We used a machine-learned model to estimate what the named method would give for every value below; these are not calculations or measurements. Some random noise has been added.

For the work of separation (relaxed separated slabs minus the joined interface, per unit area, with the impurity on its preferred side) of an interface holding F at 4.9 atoms per nm² between Ag(111) and rhombohedral perovskite-type LaAlO3(10-14) (remark: not checked against measurements), ML-r2SCAN yields about 1.6 J/m².
When an interface holding 4.3 F atoms per square nanometre between In(101) and B-ended VB2(0001) (aluminium diboride structure) (remark: not checked against measurements) is treated with ML-r2SCAN, the separation energy per unit area (after relaxation, impurity kept on the side that minimizes the energy) is about 1.26 J/m².
We report the ML-r2SCAN+rVV10 interfacial work of separation for Pt(001) in contact with HfO2(101) (tetragonal zirconia structure) across an interface containing 0.40 ML of Si (remark: this method failed a lab check: a work of adhesion's change between two substrates) as 1.9 J/m².
Next is an interface holding 2.3 B atoms per square nanometre between W(110) and V-ended V3Si(001) (A15 structure) (remark: not checked against measurements), where ML-r2SCAN puts the interfacial work of separation at 4.6 J/m².
System: Sn(100) on ZrSiO4(101) (zircon structure) with 1.1e15 atoms/cm² of Al where the two meet (remark: this method failed a lab check: a work of adhesion's change between two substrates); functional: ML-r2SCAN+rVV10; work of separation: 1.5 J/m².
With exchange and correlation described by ML-r2SCAN, the work of separation for an overlayer of Fe(110) on HfC(001) (rock salt structure) with 8.0e14 B atoms per square centimetre at the buried interface (remark: not checked against measurements) is 3.4 J/m2.
The ML-r2SCAN+rVV10 work of separation after relaxation for the Rh(111)-on-LaAlO3(10-14) (rhombohedral perovskite structure) interface carrying 0.15 ML of C (remark: this method failed a lab check: a work of adhesion's change between two substrates) is 1.07 J/m2.
